Estimates for ideal, clean interfaces

Formula  Theory  Remark  Result
Hf5Si3 (10-10)/Hf (0001) stack  ML-r2SCAN+rVV10  -  ideal work of separation (W_sep) 4.06 J m⁻²
Pd20Te7 (01-12)/FePt (001) stack  ML-r2SCAN+rVV10  -  ideal work of separation (W_sep) 3.41 J m⁻²
Nb4AlC3 (0001)/CaAgP (10-10) stack  ML-r2SCAN+rVV10  this method failed a lab check: work of separation  ideal work of separation (W_sep) 3.17 J m⁻²
Nb4O5 (100)/NbB2 (0001) stack  ML-r2SCAN+rVV10  -  ideal work of separation (W_sep) 3.84 J m⁻²
LaN (100)/MgO2H2 (0001) stack  ML-r2SCAN+rVV10  -  ideal work of separation (W_sep) 0.91 J m⁻²
LiGa (111)/TaNi3 (001) stack  ML-r2SCAN+rVV10  -  ideal work of separation (W_sep) 2.28 J m⁻²
Mg (10-10)/SiC (110) (F-43m) stack  ML-r2SCAN+rVV10  this method failed a lab check: work of separation  ideal work of separation (W_sep) 2.4 J m⁻²
Pm-3m CsPbF3(110) on I-42d CuAlTe2(110)  ML-r2SCAN+rVV10  -  ideal work of separation (W_sep) 0.84 J m⁻²
Co (0001) bonded to cubic perovskite-structured KMgF3 (110)  ML-r2SCAN+rVV10  this method failed a lab check: a work of adhesion's change between two substrates  separation work 0.52 J m⁻²
Pnma SrZnO2(001) on I4/mmm Bi2O2Te(101)  ML-r2SCAN+rVV10  -  ideal work of separation (W_sep) 0.7 J m⁻²
PtGe2 (010)/MgBr2 (0001) stack  ML-r2SCAN+rVV10  this method failed a lab check: work of separation  ideal work of separation (W_sep) 0.22 J m⁻²
NdS2 (100)/ZrSe3 (001) stack  ML-r2SCAN+rVV10  -  ideal work of separation (W_sep) 0.45 J m⁻²
LiGa (111)/V8N (100) stack  ML-r2SCAN+rVV10  -  ideal work of separation (W_sep) 2.79 J m⁻²
RhSi (100)/K2PtCl6 (100) stack  ML-r2SCAN+rVV10  this method failed a lab check: work of separation  ideal work of separation (W_sep) 0.44 J m⁻²
Au (110)/Nd2O2Se (0001) stack  ML-r2SCAN+rVV10  this method failed a lab check: work of separation  ideal work of separation (W_sep) 1.02 J m⁻²
tetragonal MoO2 (100)/CuBS2 (101) stack  ML-r2SCAN+rVV10  this method failed a lab check: work of separation  ideal work of separation (W_sep) 0.8 J m⁻²
Ir4Si5 (100)/Nd (0001) stack  ML-r2SCAN+rVV10  -  ideal work of separation (W_sep) 3.29 J m⁻²
R-3m Pt2Te3(0001) on P-3m1 La2O3(0001)  ML-r2SCAN+rVV10  this method failed a lab check: work of separation  ideal work of separation (W_sep) 0.47 J m⁻²
Ca (001) bonded to SrO-terminated cubic perovskite-structured SrTiO3 (001)  ML-r2SCAN+rVV10  this method failed a lab check: a work of adhesion's change between two substrates  separation work 0.64 J m⁻²
Ca2SnO4 (101)/RuSi (110) stack  ML-r2SCAN+rVV10  -  ideal work of separation (W_sep) 1.72 J m⁻²
TiN (001) bonded to TiAl-terminated antiperovskite-structured Ti3AlN (111)  ML-r2SCAN+rVV10  this method has passed no lab check, and failed one on pairs that react  separation work 2.71 J m⁻²
BaNb7O9 (001)/MgO (100) stack  ML-r2SCAN+rVV10  this method failed a lab check: work of separation  ideal work of separation (W_sep) 1.76 J m⁻²
TaGe2 (10-10)/RuSi (100) stack  ML-r2SCAN+rVV10  this method failed a lab check: work of separation  ideal work of separation (W_sep) 3.36 J m⁻²
Bi2Ru2O7 (111)/Al (111) stack  ML-r2SCAN+rVV10  -  ideal work of separation (W_sep) 3.29 J m⁻²